CoGeSc (Pnma, orthorhombic) by ML-r2SCAN → resistivity times mean free path along best axis 42.9 ×10⁻¹⁶ Ω m²
Cu$_{2}$GaIr (P4$_{2}$/m, tetragonal) by ML-r2SCAN → resistivity times mean free path along best axis 10.2 ×10⁻¹⁶ Ω m²
Au$_{5}$Mg$_{4}$Ti (Pmmm, orthorhombic) by ML-r2SCAN → resistivity times mean free path along best axis 10.6 ×10⁻¹⁶ Ω m²
Au$_{2}$Bi$_{3}$MgSn$_{3}$Sr$_{4}$ (P31m, trigonal) by ML-r²SCAN+rVV10 → resistivity times mean free path along best axis 31.3 ×10⁻¹⁶ Ω m²
CoSn$_{4}$ (P$\bar{6}$m2, hexagonal) by ML-r2SCAN → resistivity times mean free path along best axis 16.1 ×10⁻¹⁶ Ω m²
YV2Zn4Ga4Fe2 (Cmme) by ML-r2SCAN → resistivity times mean free path along best axis 22.2 ×10⁻¹⁶ Ω m²
Ag$_{3}$Bi$_{3}$RuS$_{14}$Sr (P$\bar{3}$m1, trigonal) by ML-r²SCAN+rVV10 → resistivity times mean free path along best axis 61.7 ×10⁻¹⁶ Ω m²
Au$_{7}$BiCr$_{3}$Cu$_{8}$Pd$_{2}$ (Amm2, orthorhombic) by ML-r2SCAN → resistivity times mean free path along best axis 15.3 ×10⁻¹⁶ Ω m²